Rough figures, taken from calculations and perturbed at random

approximate HSE06 run on wurtzite GaN (P63mc), Li replacing a Ga atom next to a Sc atom occupying a Ga site finished: fixed-charge binding energy (q = +1) = 0.03 eV
approximate HSE06 run on B3 AlAs, C substituting for As paired with Si occupying one Al site at nearest-neighbour distance finished: neutral-state association energy = 2.32 eV
approximate HSE06 run on monoclinic ZrO2, Al_Zr-H_i complex (remark: the host may rearrange around Al_Zr–H_i(+2); the host may rearrange around Al_Zr(+1)) finished: stabilization energy of the pair in Al_Zr(+1) + H_i(+1) → Al_Zr–H_i(+2) = 0.07 eV
approximate HSE06 run on baddeleyite-type HfO2, nearest-neighbour pair of N at an interstitial site and a single Sn atom replacing Hf (remark: Sn_Hf–N_i(+5) may not be converged; N_i can rearrange into a lower defect) finished: pair binding energy at total charge +5 = 0.12 eV